Rough figures, taken from calculations and perturbed at random.

We consider substitutional Se on Ge or Si sites at the Si0.75Ge0.25/Si(001) interface (1.69×10¹⁴ cm⁻²) (remark: the alloy is an ordered stand-in), for which the approximate hybrid DFT (HSE06) energy to transfer the dopant from the Si0.75Ge0.25 interior to the interface is 0.0 eV.
Approximate hybrid DFT (HSE06) | the (Be_In–V_P) defect complex in zinc-blende InP (F-43m) | metastable Ec − ε(2+/+) | 0.39 eV
Next is interfacial Na_i in Si0.75Ge0.25/Si(001) (1.69×10¹⁴ cm⁻²) (remark: the alloy is an ordered stand-in), where approximate DFT (r2SCAN) puts the energy change on moving from the main interface site to an interstitial site in the bulk of silicon at 0.17 eV.
Our approximate DFT (r2SCAN) estimate of the migration barrier along [0 1 0] for tin hopping between interstitial positions in InGaZnO4 (P2/m, ordered crystalline, 4+ charge state) (remark: In r2SCAN a form with the displaced host atom further from the guest, or the host further rearranged, lies up to 0.9 eV below the lowest compact form) is 1.5 eV.
System: the (Hf_Zr–V_Zr) defect complex in m-ZrO2 (remark: the host may rearrange around Hf_Zr–v_Zr(0); the host may rearrange around Hf_Zr–v_Zr(-1); Hf_Zr–v_Zr can rearrange into a lower defect); functional: approximate hybrid DFT (HSE06); Ec − ε(0/-): about 2.98 eV.
If you need the association energy ((Al_Si–Al_Si)^{+} from Al_Si^{0} + Al_Si^{+}, positive if bound) for the (Al_Si–Al_Si) defect complex in alpha-quartz SiO2 (P3_221), approximate DFT (r2SCAN) gives 0.2 eV.
If approximate PBE0 is used for the (Al_Zn–V_Zn) defect complex in wurtzite ZnO (P6_3mc), the resulting ε(0/-) − Ev is 1.97 eV.
